# Neural-network predictions for possibly hypothetical materials (not calculations)

With ML-HSE06 with spin–orbit coupling, we obtain for the In0.625Ga0.375As0.9375Sb0.0625/ZnxMg1−xSe (x = 0.0625) heterojunction, coherently strained to (001)-oriented InP (remark: this method failed a lab check) a hole barrier from the first layer into the second of 1.85 eV.
With ML-HSE06 with spin–orbit coupling, we obtain for Hg0.375Mg0.625Se/In0.125Ga0.875As0.125Sb0.875 on GaSb(001) (remark: this method failed a lab check) a hole barrier from the first layer into the second of -1.47 eV.
With ML-HSE06 with spin–orbit coupling, we obtain for the Si/Si0.5Ge0.375Sn0.125 heterojunction, coherently strained to (001)-oriented Ge (remark: this method failed a lab check) a hole barrier from the first layer into the second of -0.30 eV.
Calculations on Si/Al0.5625Ga0.4375As on Si0.75Ge0.25(110) with ML-HSE06 with spin–orbit coupling (remark: this method failed a lab check) yield a hole barrier from the first layer into the second of -0.11 eV.
Calculations on the Al0.9375Ga0.0625As0.0625P0.9375/In0.0625Al0.9375P0.625Sb0.375 heterojunction, coherently strained to (001)-oriented GaAs with ML-HSE06 with spin–orbit coupling (remark: this method failed a lab check) yield a hole barrier from the first layer into the second of -0.88 eV.
With ML-HSE06 with spin–orbit coupling, we obtain for the GaP1−xSbx (x = 0.3125)/In0.0625Al0.9375P0.625Sb0.375 heterojunction, coherently strained to (110)-oriented GaAs (remark: this method failed a lab check) a hole barrier from the first layer into the second of 0.19 eV.
With ML-HSE06 with spin–orbit coupling, we obtain for GaP0.25Sb0.75/GaAs on GaAs0.4375P0.5625(001) (remark: this method failed a lab check) a hole barrier from the first layer into the second of 0.91 eV.
With ML-HSE06 with spin–orbit coupling, we obtain for the InxAl1−xAs (x = 0.25)/AlxGa1−xAs (x = 0.0625) heterojunction, coherently strained to (001)-oriented Zn0.625Cd0.375Se (remark: this method failed a lab check) a hole barrier from the first layer into the second of -0.47 eV.
Calculations on In0.5625Ga0.4375As/In0.25Al0.75As0.5625Sb0.4375 on In0.5Al0.5As(001) with ML-HSE06 with spin–orbit coupling (remark: this method failed a lab check) yield a hole barrier from the first layer into the second of -0.12 eV.
With ML-HSE06 with spin–orbit coupling, we obtain for Hg0.6875Cd0.3125Te/Cd0.25Mg0.75Te on CdTe(001) (remark: this method failed a lab check) a hole barrier from the first layer into the second of 0.80 eV.
Calculations on the GaAs/Si1−xGex (x = 0.90625) heterojunction, coherently strained to (110)-oriented Ge with ML-HSE06 with spin–orbit coupling (remark: this method failed a lab check) yield a hole barrier from the first layer into the second of -0.53 eV.
With ML-HSE06 with spin–orbit coupling, we obtain for the InxGa1−xP (x = 0.3125)/InP heterojunction, coherently strained to (001)-oriented GaAs0.5P0.5 (remark: this method failed a lab check) a hole barrier from the first layer into the second of -0.26 eV.
Calculations on the InxAl1−xSb (x = 0.125)/InxAl1−xSb (x = 0.6875) heterojunction, coherently strained to (001)-oriented InP with ML-HSE06 with spin–orbit coupling (remark: this method failed a lab check) yield a hole barrier from the first layer into the second of -0.40 eV.
Calculations on the AlAs/InxGa1−xAs (x = 0.1875) heterojunction, coherently strained to (001)-oriented Si0.0625Ge0.9375 with ML-HSE06 with spin–orbit coupling (remark: this method failed a lab check) yield a hole barrier from the first layer into the second of -0.65 eV.
With ML-HSE06 with spin–orbit coupling, we obtain for the InxGa1−xSb (x = 0.1875)/AlxGa1−xAs (x = 0.9375) heterojunction, coherently strained to (001)-oriented GaAs (remark: this method failed a lab check) a hole barrier from the first layer into the second of 1.79 eV.
With ML-HSE06 with spin–orbit coupling, we obtain for the In0.375Ga0.625As0.875Sb0.125/CdxMg1−xSe (x = 0.4375) heterojunction, coherently strained to (001)-oriented AlAs0.1875Sb0.8125 (remark: this method failed a lab check) a hole barrier from the first layer into the second of 1.52 eV.